These calculated values have been blurred a little, so none is exact

- cubic Sc2O3 (Ia-3), Mg substituting for Sc and the Al_Sc substitutional defect side by side: approximate HSE06 (remark: the host may rearrange around Al_Sc–Mg_Sc(+1); the host may rearrange around Mg_Sc(+1)) binding energy (positive if they attract) (Al_Sc(0) + Mg_Sc(+1) → Al_Sc–Mg_Sc(+1)) 0.32 eV
- Ge, -1 state of F in interstitial configuration, diamond-cubic: approximate HSE06 migration barrier (in all three dimensions) 0.25 eV
- monoclinic HfO2 (P21/c), nearest-neighbour pair of S on the O sublattice and the W-on-Hf substitution: approximate HSE06 (remark: some electrons of S_O–W_Hf(-3) may be the host's own; some electrons of S_O–W_Hf(-4) may be the host's own; a level of S_O–W_Hf may be missing) (-3/-4) level measured from the valence band maximum 5.87 eV
- GaP (F-43m), Ru migration by the interstitial mechanism, zinc-blende, charge +2: approximate r2SCAN (remark: At the highest saddle the closed shell isn't the lowest electronic state; If the spin changes on the way, to 2 unpaired electrons, the barrier in r2SCAN in the smaller cell could be as low as 1.57 eV) migration enthalpy (in all three dimensions) 1.81 eV
- BAs (F-43m), migration of interstitial Br, zinc-blende, charge -1: approximate r2SCAN migration barrier (in all three dimensions) 1.5 eV
- 3C-SiC, V_C defect paired with the C monovacancy at nearest-neighbour distance: approximate HSE06 neutral complex dissociation energy 1.53 eV
- cubic diamond (C), H atom at an interstitial site: approximate HSE06 thermodynamic 0/-1 level above the valence band 4.07 eV
- anatase TiO2, N in interstitial configuration, q = +3: approximate HSE06 activation energy for migration (in all three dimensions) 1.77 eV